Machine-learning estimates, not calculations

| crystal | method | remark | interface separation energy [J/m²] |
|---|---|---|---|
| C2/c CaAl4O7(110) on Pnma BaCu2Se2(001) | ML-predicted r2SCAN+rVV10 | - | 1.4 |
| rutile iridium oxide (100) on top of hexagonal zinc oxide (0001)B | ML-predicted r2SCAN+rVV10 | this method failed a lab check: work of separation | 2.43 |
| C49 zirconium disilicide (021) on top of cubic iridium (110) | ML-predicted r2SCAN+rVV10 | - | 5.02 |
| rhombohedral PdCoO$_2$ (0001) on top of orthorhombic dicalcium silicate (100) | ML-predicted r2SCAN+rVV10 | this method failed a lab check: work of separation | 1.33 |